Estimates, from a fitted model

# ML-estimated band-gap energy [electronvolts]; ML-estimated volume per atom V₀ [Å³ per atom]; ML-estimated bulk modulus [GPa]; ML-estimated Debye temperature Θ_D [kelvins]; ML-estimated ion-clamped dielectric constant
Eu$_2$ZnGe$_2$Se$_6$O | 2.0 25.3 42 209 6.1
Gd2Sr3Al6P4S25 | 3.3 23.1 37 282 4.87
CsZn4Te12GaIn4 | 1.6 33.0 27 170 7.5
Ba6In2Sn3Te9Se6 | 1.3 33.9 31 168 7.0
La$_{0.3}$Nd$_{0.7}$SbSe$_2$O | 0.9 23.5 56 211 14.3
Ca$_{0.1}$Cd$_{0.9}$Cr$_2$O$_4$ (calcium cadmium chromium oxide) | 2.6 11.23 200 461 4.53
Zn$_5$GaInSe$_8$ (zinc gallium indium selenide) | 2.3 23.9 50 244 6.3
Ba$_3$CoTa$_{0.12}$Nb$_{1.88}$O$_9$ | 2.5 13.63 150 424 4.72